Properties predicted by machine learning for known or invented materials (not first-principles results)

ML-HSE06 predicts that Na2Sn(PO4)F3 (P-1) has an estimated band gap of 5.5 eV.
ML-r²SCAN with HSE06 band edges predicts that W on O's site in CdZnO2 (Pna21) (remark: further charges may be stable) has a transition level above valence band (+1/0) of 1.6 eV.
ML-r2SCAN gives amorphous Si90Ba10 oxynitride with 30% N (remark: a learned potential made the glass) a static dielectric constant of 6.5.
ML-r²SCAN+rVV10 with HSE06 band edges predicts that the olivine-structured Mg2SiO4(100)–Ga(010) interface has an electron barrier of 3.2 eV.